# Learned estimates of DFT results for known or invented materials (not calculations)

ML-r2SCAN+rVV10 gives orthorhombic cesium gadolinium platinum selenide (CsGdPtSe3) (Cmcm, orthorhombic) a largest phonon frequency in the Brillouin zone of 225 cm^-1. ML-r2SCAN+rVV10 gives LaAl4Ge2Te7 (Cc) a highest longitudinal-optic mode frequency at the Brillouin zone centre of 373 cm^-1. ML-r2SCAN predicts that rhombohedral Co-Zn-Ga compound Co3Zn2Ga2 (R-3m, rhombohedral) has a colour parameter L* of 78.6. ML-r2SCAN gives orthorhombic InLa2Si3Zn4 (Cmc21, orthorhombic) a 13 component of the elastic stiffness tensor in Voigt notation of 54 GPa. ML-r2SCAN gives TaZnCu2 (I-4m2) a spin polarization of the density of states at the Fermi level of -1 %. ML-r2SCAN+rVV10 and r2SCAN predicts that monoclinic silver beryllium tin sulfide (Ag2BeSnS4) (Pc, monoclinic) has a m* (hole polaron) of 0.96 m_e. ML-r2SCAN gives CaCu5-type Cu5Eu a 11 component of the elastic stiffness tensor in Voigt notation of 147 GPa. ML-r2SCAN+U predicts that trigonal F7SbSn2 (P3, trigonal) has a net magnetic moment μ of 0.000 μ_B/atom. ML-r2SCAN gives monoclinic U-Ti-Nb compound U5Ti35Nb24 (Cm, monoclinic) a Re(ε) at 633 nm of -3.3. ML-r2SCAN shifted to the HSE06 gap predicts that Rb3GeF7 (P4/mbm) has a refractive index n (λ = 589 nm) of 1.44. ML-r2SCAN+rVV10 gives Pnma LaRhO3(001) on P-3m1 CaMg2As2(0001) an interface dipole Δ of 0.66 eV. ML-r2SCAN gives orthorhombic O6P2Te (Pmna, orthorhombic) a B/G of 1.43.